compound & space group & functional & Abbe coefficient \\
\hline
Na₂UBr₆ & P3̄m1 & ML-r²SCAN+U shifted to the HSE06 gap & 25.3 \\
orthorhombic Mg$_2$V$_2$Pb$_2$O$_9$ & Imm2 & ML-r²SCAN+rVV10 shifted to the HSE06 gap & 20.5 \\
C5H12O4 & P2/m & ML-r²SCAN+rVV10 shifted to the HSE06 gap & 83 \\
monoclinic K$_2$MgI$_4$ & P2$_1$ & ML-r²SCAN shifted to the HSE06 gap with spin–orbit coupling & 24.5 \\
Na2Li3Ti3Au4O18 & P21/c & ML-r²SCAN+U shifted to the HSE06 gap & 9.2 \\
monoclinic K$_3$Sr$_2$PuO$_6$ & C2/m & ML-r²SCAN shifted to the HSE06 gap & 32.6 \\
triclinic C$_{10}$H$_8$BrN$_3$O$_2$ & P$\bar{1}$ & ML-r²SCAN+rVV10 shifted to the HSE06 gap & 13.9 \\
tetragonal Li$_2$AuSbO$_4$ & I$\bar{4}$2m & ML-r²SCAN shifted to the HSE06 gap & 14.0 \\
monoclinic C$_8$H$_{22}$I$_4$N$_2$Pb & P2$_1$/c & ML-r²SCAN+rVV10 shifted to the HSE06 gap & 10.5 \\
trigonal Cs$_2$SnF$_6$ (cesium hexafluorostannate) & P$\bar{3}$m1 & ML-r²SCAN shifted to the HSE06 gap & 91 \\
RaTiO3 & P63/mmc & ML-r²SCAN shifted to the HSE06 gap & 21.9 \\
SrCa3Zr20O44 & P-1 & ML-r²SCAN shifted to the HSE06 gap & 39.0 \\
orthorhombic NH$_4$CuF$_3$ (ammonium copper trifluoride) & Pna2$_1$ & ML-r²SCAN shifted to the HSE06 gap & 39.5 \\
cubic LiZnF$_3$ & Pm$\bar{3}$m & ML-r²SCAN shifted to the HSE06 gap & 98 \\
triclinic Li$_3$Ga$_3$B$_2$S$_8$ & P$\bar{1}$ & ML-r²SCAN+rVV10 with independent particles and HSE06's gap & 19.2 \\
Sr2Mn3As5O20 & P-3m1 & ML-r²SCAN+U shifted to the HSE06 gap & 17.1 \\